Learned estimates of DFT results for possibly hypothetical materials

When Pd5Cu4Au (P4/mmm) is calculated with ML-r²SCAN, the optical absorption per unit volume of a small spherical particle in water between 700 and 1350 nm is 4.8 μm²/μm³.
When Ca2AgSn (P21/m) is calculated with ML-r²SCAN, the optical absorption per unit volume of a small spherical particle in water between 700 and 1350 nm is 5.3 μm²/μm³.
When Sr2Rh2Ga (Immm, no. 71) is calculated with ML-r²SCAN, the optical absorption per unit volume of a small spherical particle in water between 700 and 1350 nm is 7.0 μm²/μm³.
We ran ML-r²SCAN on ZrSc2Ga8Ge (P42/mmc) and found that its optical absorption per unit volume of a small spherical particle in water between 700 and 1350 nm is 3.5 μm²/μm³.
We ran ML-r²SCAN on TlTa2S4 (Pmc2_1, no. 26) and found that its optical absorption per unit volume of a small spherical particle in water between 700 and 1350 nm is 2.6 μm²/μm³.
We ran ML-r²SCAN on YZn11Al (C2/m) and found that its optical absorption per unit volume of a small spherical particle in water between 700 and 1350 nm is 3.3 μm²/μm³.
When Zr2Zn2GeSi (P3m1, no. 156) is calculated with ML-r²SCAN, the optical absorption per unit volume of a small spherical particle in water between 700 and 1350 nm is 4.4 μm²/μm³.
When Au2HfAl (Fm-3m, no. 225) is calculated with ML-r²SCAN, the optical absorption per unit volume of a small spherical particle in water between 700 and 1350 nm is 5.0 μm²/μm³.
We ran ML-r²SCAN on Sc2MgAl3 (P-6m2) and found that its optical absorption per unit volume of a small spherical particle in water between 700 and 1350 nm is 5.3 μm²/μm³.
We ran ML-r²SCAN on TiTa3Mn4 (P4/mmm, no. 123) and found that its optical absorption per unit volume of a small spherical particle in water between 700 and 1350 nm is 3.3 μm²/μm³.
We ran ML-r²SCAN on Sr3Cu3P6Rh14 (P2/m, no. 10) and found that its optical absorption per unit volume of a small spherical particle in water between 700 and 1350 nm is 4.9 μm²/μm³.
We ran ML-r²SCAN on Cu8Al2Ge (C2/m, no. 12) and found that its optical absorption per unit volume of a small spherical particle in water between 700 and 1350 nm is 2.9 μm²/μm³.
When CuBi2Se (P3m1) is calculated with ML-r2SCAN+rVV10, the optical absorption per unit volume of a small spherical particle in water between 700 and 1350 nm is 4.6 μm²/μm³.
When Cu2Au3Co2 (C2/m, no. 12) is calculated with ML-r²SCAN, the optical absorption per unit volume of a small spherical particle in water between 700 and 1350 nm is 3.7 μm²/μm³.
We ran ML-r²SCAN on Zr3Rh4Pd (Pmmm, no. 47) and found that its optical absorption per unit volume of a small spherical particle in water between 700 and 1350 nm is 3.8 μm²/μm³.
When AgV3Te4 (Pm, no. 6) is calculated with ML-r2SCAN+rVV10, the optical absorption per unit volume of a small spherical particle in water between 700 and 1350 nm is 4.7 μm²/μm³.
When Mg7As8Pd20I (Pmmn, no. 59) is calculated with ML-r²SCAN, the optical absorption per unit volume of a small spherical particle in water between 700 and 1350 nm is 5.7 μm²/μm³.
When La2Pt3MgP4 (P-4m2, no. 115) is calculated with ML-r²SCAN, the optical absorption per unit volume of a small spherical particle in water between 700 and 1350 nm is 7.4 μm²/μm³.
We ran ML-r²SCAN on Ca2Ir4ZnSi3 (P-4m2, no. 115) and found that its optical absorption per unit volume of a small spherical particle in water between 700 and 1350 nm is 5.0 μm²/μm³.
When MgCrIn4 (I4/mcm, no. 140) is calculated with ML-r²SCAN, the optical absorption per unit volume of a small spherical particle in water between 700 and 1350 nm is 3.2 μm²/μm³.
We ran ML-r²SCAN on GeHf2Pd3 (P4/mmm, no. 123) and found that its optical absorption per unit volume of a small spherical particle in water between 700 and 1350 nm is 5.7 μm²/μm³.
We ran ML-r²SCAN on Hf5Al2C3 (R-3m) and found that its optical absorption per unit volume of a small spherical particle in water between 700 and 1350 nm is 6.2 μm²/μm³.
When Sr2PdS4Ga3 (Cccm) is calculated with ML-r²SCAN, the optical absorption per unit volume of a small spherical particle in water between 700 and 1350 nm is 8.6 μm²/μm³.
When La6Sm2Mn15Ge18 (Ibam, no. 72) is calculated with ML-r²SCAN, the optical absorption per unit volume of a small spherical particle in water between 700 and 1350 nm is 5.1 μm²/μm³.